Estimates, from a fitted model

# ML-estimated bandgap [eV]
tetragonal AgBi<sub>0.99</sub>La<sub>0.01</sub>SeO (P4/nmm): 1.0
Ti0.04Sm1.96MnNiO6: 1.6
La1.57Sb0.43NiO4Br: 2.8
Cd<sub>0.5</sub>In<sub>2.25</sub>Cu<sub>0.02</sub>Ag<sub>0.23</sub>Te<sub>4</sub>: 0.74
LiYTe4Cu3: 1.1
OsSi<sub>2</sub>: 0.9
Ge0.92Sn0.08S (Pnma): 1.5
NaCdSbSe3: 1.7
Ti6Al2Hg3O18: 3.3
EuAsAuS<sub>4</sub>: 1.5
ScKS<sub>2</sub>O<sub>6</sub>: 5.6
Br<sub>8</sub>C<sub>12</sub>Na<sub>9</sub>O<sub>16</sub>: 4.0
Cu0.892Ga4.9527In0.5503Se7.605: 1.9
LaInTe<sub>3</sub>: 0.71
Y1.8Al0.2O3: 6.0
AlPS<sub>3</sub>Se: 3.1